Surrogate-model predictions

surrogate HSE06 predicts that selenium incorporated on the carbon sublattice paired with vanadium incorporated on the silicon sublattice in 4H-SiC has a binding energy (positive if they attract) (Fermi level at the conduction band's bottom) of 1.09 eV. ML-predicted HSE06 predicts that Si substituting for Hf adjacent to the Na-on-Hf substitution in HfO2 [Pca21] has an equilibrium binding energy at the conduction band's bottom of -0.41 eV. ML-estimated HSE06 gives the Sb_W-Se_i pair in 2H-WSe2 [P63/mmc] a binding energy for Sb_W(-1) + Se_i(0) + h⁺ → Sb_W–Se_i(0) of 0.11 eV. ML-predicted HSE06 gives the 1NN complex of one N atom in place of a host O atom with the Be-on-Al substitution in α-Al2O3 (remark: shallow levels aren't counted) a location of ε(+4/+3) above the valence band edge of 0.6 eV. surrogate HSE06 gives Ag on Si's site next to S on O's site in α-quartz SiO2 (remark: shallow levels aren't counted) a position of the +1/-1 level above the VBM of 2.41 eV. ML-estimated HSE06 predicts that Ta at a Zr site next to an extra, interstitial Be atom in monoclinic ZrO2 has a binding energy (positive if they attract) (Fermi level at the host's own trapped hole's level) of -0.25 eV. estimated HSE06 gives a nearest-neighbor pair of Mg in place of one Ga atom and C in place of one Ga atom in zinc-blende GaAs [F-43m] a binding energy (positive if they attract) (between neutral defects) of 1.79 eV. ML-HSE06 predicts that Cl substituting for O with one Fe atom in an interstitial position as its nearest neighbour in wurtzite ZnO (remark: shallow levels aren't counted) has a E(+3/+2) − E_VBM of 0.76 eV. ML-estimated HSE06 predicts that interstitial Co next to interstitial Si in diamond cubic Si [Fd-3m] has a stabilization energy of the pair in Co_i(0) + Si_i(0) → Co_i–Si_i(0) of 1.56 eV. estimated HSE06 gives a vacancy of B next to interstitial Cr in cubic BN a stabilization energy of the pair in v_B(-1) + Cr_i(+2) → v_B–Cr_i(+1) of 5.69 eV. ML-HSE06 gives bromine in place of one oxygen atom next to iron substituting for gallium in β-Ga2O3 [C2/m] an equilibrium binding energy at the conduction band's bottom of 0.76 eV. ML-HSE06 gives the C_Al-Si_Al complex in wurtzite AlN (remark: shallow levels aren't counted) a +2/+1 level below the conduction band minimum of 2.21 eV. surrogate HSE06 gives the nearest-neighbour configuration of the Cu-on-Ti substitution and the Se_O substitutional defect in anatase TiO2 an equilibrium binding energy at the conduction band's bottom of 0.69 eV. ML-estimated HSE06 predicts that Ca in place of one Ga atom paired with Cu substituting for Ga in wurtzite GaN (remark: shallow levels aren't counted) has a thermodynamic -2/-3 level above the valence band of 2.38 eV. ML-predicted HSE06 predicts that Si on N's site next to Sn on Si's site in β-Si3N4 [P63/m] has an energy gain upon Si_N(-1) + Sn_Si(0) → Si_N–Sn_Si(-1) of 1.93 eV.